InxGa1−xSb (x = 0.25)/InxAl1−xAs (x = 0.875), pseudomorphic on InP(001) / ML-HSE06 + SOC (remark: this method failed a lab check) / valence band offset of In0.25Ga0.75Sb with respect to In0.875Al0.125As 0.9 eV
a-HfO2–SiO2–P2O5 (41.7 mol% HfO2, 39.3 mol% SiO2, 19 mol% P2O5) / ML-r²SCAN+rVV10 (remark: a learned potential made the glass) / dens. 4.3 g/cm³
BaTcO3 (space group C2/m), Ba–Tc antisite pair, charge: 0 / ML-DFT-r2SCAN / energy required to interchange two atoms on nearby lattice sites 6.9 eV
Sc3V5InC5 (space group P-4m2) / ML-DFT-r2SCAN / modulus of rigidity (G) 101 GPa
stannous telluride (space group Pnma), (103) surface plane, from the bulk band edges / ML-r²SCAN+rVV10 / valence band maximum below the vacuum level 4.6 eV
a-Mg43Ge29Te28 (at.%) / ML-r²SCAN+rVV10 (remark: a learned potential made the glass) / energy of formation from the elements -0.4 eV/atom
zinc metavanadate (space group I4mm), (101) surface plane / ML-DFT-r2SCAN / surface energy 0.4 J/m2
YN(100) [Fm-3m] grown on K2Pt(110) [Fm-3m] / ML-r²SCAN+rVV10 with HSE06 band edges / valence band offset of YN with respect to K2Pt 0.6 eV
LuAgP2Se6 bilayer / ML-r²SCAN+rVV10 (remark: this method failed a lab check) / separation work 0.26 J/m2
Cu2PS5 (space group P1) / ML-r²SCAN+rVV10 / E_f -0.2 eV/atom
HgCd3Nb4Te14 (space group Pmna) / ML-DFT-HSE06 / predicted band gap E_g 0.7 eV
HgMg4Si5As10 (space group C2) / ML-r²SCANh / ε_s 12
ZnHgS2 (space group Pmm2), (010) surface plane / ML-DFT-r2SCAN / surface energy 0.3 J/m2
Al0.1875Ga0.8125P/Hg0.6875Mg0.3125S on In0.75Al0.25As(001) / ML-HSE06 + SOC (remark: this method failed a lab check) / valence band offset of Al0.1875Ga0.8125P with respect to Hg0.6875Mg0.3125S 0.8 eV
Al0.9375Ga0.0625As0.5Sb0.5/GaP on In0.25Al0.75Sb(001) / ML-HSE06 + SOC (remark: this method failed a lab check) / conduction band offset of GaP with respect to Al0.9375Ga0.0625As0.5Sb0.5 -0.7 eV
Cu2SeS4 (space group I-42m), interstitial Cu, in the growth that favours it most / ML-r²SCAN+rVV10 with HSE06 band edges (remark: further charges may be stable) / defect formation energy E^f for a mid-gap Fermi level 0.9 eV